{"formula": "Sr2BeBa2O7", "sg": "P-421m", "xc": "ML-r²SCAN", "cohesion energy [eV/atom]": 5.06}
{"formula": "Y₆BiAs₂Se₃", "sg": "No. 12", "xc": "ML-r2SCAN+rVV10", "cohesion energy [eV/atom]": 5.42}
{"formula": "Cu₂HgSnTe₃S", "sg": "No. 8", "xc": "ML-r²SCAN", "cohesion energy [eV/atom]": 2.87}
{"formula": "NaB(OLi)₄", "sg": "No. 19", "xc": "ML-r²SCAN", "cohesion energy [eV/atom]": 4.76}
{"formula": "VPd₄S₄", "sg": "No. 139", "xc": "ML-r²SCAN", "cohesion energy [eV/atom]": 4.11}
{"formula": "WIn₃P₅", "sg": "No. 195", "xc": "ML-r2SCAN+rVV10", "cohesion energy [eV/atom]": 3.77}
{"formula": "LaAuGeSe₃", "sg": "No. 9", "xc": "ML-r2SCAN+rVV10", "cohesion energy [eV/atom]": 4.38}
{"formula": "VPd₂P", "sg": "No. 62", "xc": "ML-r²SCAN", "cohesion energy [eV/atom]": 4.61}